These calculated values have been blurred a little, so none is exact.

Within the approximate r2SCAN+rVV10 with HSE06 band edges approximation, the valence offset (film less substrate) for Pn-3m SiC2N4(111) on Pnma TlAgTe(100) takes the value -1.69 eV.
Note on a complex of H in an interstitial position and a substitutional C impurity at the As site in CuAu-type In0.5Ga0.5As (compositionally ordered alloy): binding energy (positive if they attract) (between neutral defects) with approximate hybrid DFT (HSE06) is about 2.17 eV.
As for C on N's site next to a vacancy of N in h-BN (P63/mmc) (remark: C_N–v_N(0) has rearranged away from the named sites; C_N–v_N(-1) has rearranged away from the named sites), the transition level above valence band (0/-1) with approximate hybrid DFT (HSE06) comes out at 4.89 eV.
For B on C's site next to interstitial O in 4H-SiC (P63mc), we find the approximate hybrid DFT (HSE06) metastable transition level above valence band (+1/0) to be 2.15 eV.
The approximate r2SCAN+rVV10 with HSE06 band edges number for the valence offset (film less substrate) of a tetragonal CdZnTe2(001) [zincblende (100)]/tetragonal Ba3TiS5(001) junction is about -0.04 eV.
The approximate DFT (r2SCAN) functional places the upper bound on the migration barrier (in all three dimensions) for H_i diffusion in monoclinic hafnium dioxide (singly negative) (remark: The r2SCAN search in the smaller supercell gave a path whose top lies 0.5 eV above this path's highest saddle in that same cell) at about 2.20 eV.
As for Mg on C's site next to Sn on C's site in C (Fd-3m), the transition level above valence band (+1/0) with approximate DFT (r2SCAN) comes out at 0.7 eV.
Within the approximate DFT (r2SCAN) approximation, the upper bound on the migration barrier (within the (1 0 0) plane) for As_i diffusion in β-gallia (triply positive) takes the value 1.7 eV.
What does approximate hybrid DFT (HSE06) give for the transition level above valence band (-1/-2) of a complex of a N-site vacancy and a substitutional Ga impurity at the Al site in aluminium nitride (AlN)? 4.99 eV.
The approximate hybrid DFT (HSE06) prediction for the transition level above valence band (+1/0) of a complex of a substitutional N impurity at the O site and a substitutional F impurity at the O site in α-quartz germanium oxide (remark: F_O–N_O(+1) has rearranged away from the named sites; F_O–N_O(0) has rearranged away from the named sites) is 1.11 eV.
